## a-Al0.58B0.29Ti0.13O1.57
ML-r2SCAN+rVV10 results
remark: a learned potential made the glass
dens.: 2.95 g cm⁻³